Output of a DFT surrogate for materials that may not exist

Task: estimate the ML-r²SCAN with HSE06 band edges result for Co on Zn's site in Zn3BeSe4 (space group I-42m) (in the growth that favours it most) (remark: further charges may be stable).
Answer: formation energy (EF = Eg/2) 0.13 eV

Q: What does an ML model of the study of a defect (r²SCAN+rVV10, against HSE06's band edges) give for F on Se's site in MgSe (space group P63/mmc) (remark: further charges may be stable)?
A: The defect formation energy (DFE) with EF at the center of the band gap, under defect-favoring growth conditions is 0.52 eV.

Q: What does ML-r²SCAN with HSE06 band edges give for a K substitutional on Y (K_{Y}) in Y4Be3O9 (space group R3, No. 146) (growth conditions giving the lowest defect formation energy) (remark: further charges may be stable)?
A: The formation energy (EF = Eg/2) is 0.28 eV.

Task: estimate the ML-r²SCAN with HSE06 band edges result for a Sc substitutional on Sr (Sc_{Sr}) in Sr4Ta2O9 (space group P6_3/m, No. 176) (growth conditions giving the lowest defect formation energy) (remark: further charges may be stable).
Answer: formation energy (EF = Eg/2) -0.23 eV

Task: estimate the ML-r²SCAN with HSE06 band edges result for a Bi substitutional on O (Bi_{O}) in Ba2SiO4 (barium orthosilicate) (space group P-3m1, No. 164) (growth conditions giving the lowest defect formation energy) (remark: further charges may be stable).
Answer: formation energy (EF = Eg/2) 3.22 eV

Q: What does an ML model of the study of a defect (r²SCAN, against HSE06's band edges) give for an In substitutional on N (In_{N}) in Zr2V2WN8 (space group C2, No. 5) (remark: further charges may be stable)?
A: The defect formation energy (DFE) with EF at the center of the band gap, under defect-favoring growth conditions is 2.73 eV.

Task: estimate the ML-r²SCAN with HSE06 band edges result for a Cs substitutional on Ba (Cs_{Ba}) in Ba2ZnN2 (space group I4/mmm, No. 139) (growth conditions giving the lowest defect formation energy) (remark: further charges may be stable).
Answer: formation energy (EF = Eg/2) 1.79 eV

Q: What does an ML model of the study of a defect (r²SCAN, against HSE06's band edges) give for a H interstitial defect (H_{i}) in BeGa2O4 (space group R-3, No. 148) (remark: further charges may be stable)?
A: The defect formation energy (DFE) with EF at the center of the band gap, under defect-favoring growth conditions is 0.37 eV.

Q: What does ML-r²SCAN with HSE06 band edges give for a Se vacancy (V_{Se}) in Bi2Se3 (bismuth selenide) (space group Pnma, No. 62) (growth conditions giving the lowest defect formation energy) (remark: further charges may be stable)?
A: The formation energy (EF = Eg/2) is 0.25 eV.

Task: estimate the ML-r²SCAN+rVV10 with HSE06 band edges result for a Tm substitutional on Cd (Tm_{Cd}) in ordered CdS0.25Se0.75 (space group R3m, No. 160) (growth conditions giving the lowest defect formation energy) (remark: further charges may be stable).
Answer: formation energy (EF = Eg/2) 0.47 eV

Task: estimate the ML model of the study of a defect (r²SCAN, against HSE06's band edges) result for the Mg self-interstitial (Mg_{i}) in Mg2Ge3O8 (space group P6_3mc, No. 186) (remark: further charges may be stable).
Answer: defect formation energy (DFE) with EF at the center of the band gap, under defect-favoring growth conditions 0.00 eV

Task: estimate the ML-r²SCAN+rVV10 with HSE06 band edges result for a Hf-on-Cs antisite defect (Hf_{Cs}) in CsAgHfTe3 (space group P2_1/m, No. 11) (growth conditions giving the lowest defect formation energy) (remark: further charges may be stable).
Answer: formation energy (EF = Eg/2) 2.89 eV